## Ca2Si2Te3Se3O24 (C2/m), T/K = 300
ML-r²SCAN results
monoisotopic lattice thermal conductivity: 3.2 W m-1 K-1

## BiGe2F11 (C2/m), T/K = 300
ML-r²SCAN results
monoisotopic lattice thermal conductivity: 1.4 W m-1 K-1

## Ho6PuO12 (R-3), at 300 K
ML-r²SCAN results
monoisotopic lattice thermal conductivity: 5 W m-1 K-1

## ZnLi4P2 (P63mc), T/K = 300
ML-r2SCAN+rVV10 results
monoisotopic lattice thermal conductivity: 2.6 W m-1 K-1

## Sc2GaN3 (Imm2), temperature: 300
ML-r²SCAN results
isotopically pure average lattice thermal conductivity at 300 K (r2SCAN, BTE): 32 W m-1 K-1

## TlOHF2 (C2), T/K = 300
ML-r2SCAN+rVV10 results
monoisotopic lattice thermal conductivity: 1.8 W m-1 K-1

## ordered GaSb0.75As0.25 (P21/m)
ML-r2SCAN+rVV10 results
isotopically pure average lattice thermal conductivity at 300 K (r2SCAN, BTE): 19 W m-1 K-1

## ordered Rb0.5Li0.5AcO2 (Cmcm)
ML-r²SCAN results
isotopically pure average lattice thermal conductivity at 300 K (r2SCAN, BTE): 2.2 W m-1 K-1

## GaScCu2Te4 (I-4)
ML-r²SCAN results
isotopically pure average lattice thermal conductivity at 300 K (r2SCAN, BTE): 3 W m-1 K-1

## MgZn3N2Br2 (P-1), temperature: 300
ML-r2SCAN+rVV10 results
isotopically pure average lattice thermal conductivity at 300 K (r2SCAN, BTE): 1.3 W m-1 K-1

## TeOBr4 (I4), at 300 K
ML-r2SCAN+rVV10 results
monoisotopic lattice thermal conductivity: 0.6 W m-1 K-1

## ordered CdSn0.5Ge0.5N2 (Pc)
ML-r2SCAN+rVV10 results
isotopically pure average lattice thermal conductivity at 300 K (r2SCAN, BTE): 21 W m-1 K-1

## BaSnSiS4 (P21/m), at 300 K
ML-r2SCAN+rVV10 results
monoisotopic lattice thermal conductivity: 0.9 W m-1 K-1

## TaLi2O3 (Pc), T/K = 300
ML-r²SCAN results
monoisotopic lattice thermal conductivity: 5 W m-1 K-1

## Au2CdPtS4 (Pmn21), at 300 K
ML-r²SCAN results
monoisotopic lattice thermal conductivity: 2.6 W m-1 K-1

## PtAg2O3 (Fddd), T/K = 300
ML-r²SCAN results
monoisotopic lattice thermal conductivity: 2.9 W m-1 K-1

## zinc silicon phosphide (ZnSiP2) (Pna21), temperature: 300
ML-r²SCAN results
isotopically pure average lattice thermal conductivity at 300 K (r2SCAN, BTE): 30 W m-1 K-1

## SnNiGe2O6 (C2/c), T/K = 300
ML-r²SCAN results
monoisotopic lattice thermal conductivity: 2.6 W m-1 K-1

## ordered Sr0.5Ca0.5Ga6O4N4 (C2), temperature: 300
ML-r²SCAN results
isotopically pure average lattice thermal conductivity at 300 K (r2SCAN, BTE): 9 W m-1 K-1

## CuZn9Pr3CaP10 (P-1), temperature: 300
ML-r²SCAN results
isotopically pure average lattice thermal conductivity at 300 K (r2SCAN, BTE): 2.5 W m-1 K-1

## ordered K0.5Rb0.5HoTe2 (P212121)
ML-r2SCAN+rVV10 results
isotopically pure average lattice thermal conductivity at 300 K (r2SCAN, BTE): 1.3 W m-1 K-1

## Co21Fe2B7O22F25 (P4/mmm), T/K = 300
ML-r2SCAN+U results
monoisotopic lattice thermal conductivity: 5 W m-1 K-1

## indium dibromide (InBr2) (Pnna), T/K = 300
ML-r2SCAN+rVV10 results
monoisotopic lattice thermal conductivity: 0.3 W m-1 K-1

## SnTi3Mn2O12 (P-421m), T/K = 300
ML-r²SCAN results
monoisotopic lattice thermal conductivity: 7 W m-1 K-1

## Sc2TeSe2 (C2/m)
ML-r2SCAN+rVV10 results
isotopically pure average lattice thermal conductivity at 300 K (r2SCAN, BTE): 4 W m-1 K-1

## AuScS2 (C2/c), at 300 K
ML-r²SCAN results
monoisotopic lattice thermal conductivity: 3 W m-1 K-1

## BaSrCa10Te12 (R-3m), at 300 K
ML-r2SCAN+rVV10 results
monoisotopic lattice thermal conductivity: 5 W m-1 K-1

## LAO (LaAlO3) (R-3c), T/K = 300
ML-r²SCAN results
monoisotopic lattice thermal conductivity: 10 W m-1 K-1

## MgAlAsTe (R3m), temperature: 300
ML-r2SCAN+rVV10 results
isotopically pure average lattice thermal conductivity at 300 K (r2SCAN, BTE): 24 W m-1 K-1

## C5H9N9O2S (P-1), T/K = 300
ML-r2SCAN+rVV10 results
monoisotopic lattice thermal conductivity: 2.0 W m-1 K-1

## SnAl2Te (P-4m2)
ML-r2SCAN+rVV10 results
isotopically pure average lattice thermal conductivity at 300 K (r2SCAN, BTE): 27 W m-1 K-1

## ZnRb4P2 (R-3m), T/K = 300
ML-r2SCAN+rVV10 results
monoisotopic lattice thermal conductivity: 1.1 W m-1 K-1